1. BaSr₂W₆O₂₁ [No. 14], Li atom occupying a Sr lattice site (LiSr): ML-r2SCAN with HSE06 band edges (remark: further charges may be stable) E(0/-1) - E_VBM 1.3 eV
2. LiAc₂CuO₂Se₂ [No. 115], missing Li atom (VLi): ML-HSE06 (remark: further charges may be stable) E(0/-1) - E_VBM 0.1 eV
3. GeS2 [P21/c], Te on S's site: ML-DD-RSH-CAM (remark: further charges may be stable) E(0/-1) - E_VBM 3.7 eV
4. BaSiO₃ [No. 15], N atom occupying a Si lattice site (NSi): ML-HSE06 (remark: further charges may be stable) E(0/-1) - E_VBM 3.3 eV
5. half-Heusler DyPdBi, missing Dy atom (VDy): ML-r2SCAN with HSE06 band edges (remark: further charges may be stable; 4f levels left out) E(0/-1) - E_VBM 0.0 eV
6. Ga₄AsN₃ [No. 215], C atom occupying an As lattice site (CAs): ML-r2SCAN with HSE06 band edges (remark: further charges may be stable) E(0/-1) - E_VBM 0.1 eV
7. LiGaZrSe₄ [No. 74], Zn atom occupying a Ga lattice site (ZnGa): ML-r2SCAN with HSE06 band edges (remark: further charges may be stable) E(0/-1) - E_VBM 0.1 eV
8. CuAl₃P₂Se₂ [No. 115], C atom occupying a P lattice site (CP): ML-HSE06 (remark: further charges may be stable) E(0/-1) - E_VBM 0.1 eV
9. Cu₂InAlSe₄ [No. 82], Sb atom occupying a Se lattice site (SbSe): ML-HSE06 (remark: further charges may be stable) E(0/-1) - E_VBM 0.8 eV
10. LaAsO4 [I-4], Zr on La's site: ML-HSE06 (remark: further charges may be stable) E(0/-1) - E_VBM 5.0 eV
11. Sr₄AlTaO₈ [No. 14], W atom occupying a Ta lattice site (WTa): ML-HSE06 (remark: further charges may be stable) E(0/-1) - E_VBM 4.3 eV
12. La17Al4Ge9N33 [F-43m], interstitial N: ML-HSE06 (remark: further charges may be stable) E(0/-1) - E_VBM 1.6 eV
13. Nd12FeCO19 [R-3m], Cl on O's site: ML-r2SCAN with HSE06 band edges (remark: further charges may be stable; 4f levels left out) E(0/-1) - E_VBM 2.5 eV
14. TeO₂ [No. 43], Se atom occupying a Te lattice site (SeTe): ML-r2SCAN with HSE06 band edges (remark: further charges may be stable) E(0/-1) - E_VBM 3.2 eV
15. CdFe₂F₈ [No. 14], Li atom occupying a Cd lattice site (LiCd): ML-r2SCAN with HSE06 band edges (remark: further charges may be stable) E(0/-1) - E_VBM 1.8 eV
16. MgSeO3 [Pnma], Cu on Mg's site: ML-r2SCAN with HSE06 band edges (remark: further charges may be stable) E(0/-1) - E_VBM 3.0 eV
17. ordered ZnTe₀.₅Se₀.₅ [No. 115], Li atom occupying a Zn lattice site (LiZn): ML-DD-RSH-CAM (remark: further charges may be stable) E(0/-1) - E_VBM 0.0 eV
18. SrInF₅ [No. 15], Pt atom occupying an In lattice site (PtIn): ML-DD-RSH-CAM (remark: further charges may be stable) E(0/-1) - E_VBM 8.3 eV
19. LaMoN3 [P31c], interstitial N: ML-HSE06 (remark: further charges may be stable) E(0/-1) - E_VBM 1.5 eV
20. BeSnP2 [I-42d], Sn on P's site: ML-DD-RSH-CAM (remark: further charges may be stable) E(0/-1) - E_VBM 0.9 eV
21. GaAl₂N₃ [No. 9], Mg atom occupying a Ga lattice site (MgGa): ML-HSE06 (remark: further charges may be stable) E(0/-1) - E_VBM 0.7 eV
22. BaAs₂O₆ [No. 15], N atom occupying an O lattice site (NO): ML-HSE06 (remark: further charges may be stable) E(0/-1) - E_VBM 2.2 eV
23. Ba₂SiO₄ [No. 139], K atom occupying a Ba lattice site (KBa): ML-DD-RSH-CAM (remark: further charges may be stable) E(0/-1) - E_VBM 1.4 eV
24. SrBe₂As₂ [No. 164], missing Sr atom (VSr): ML-HSE06 (remark: further charges may be stable) E(0/-1) - E_VBM 0.0 eV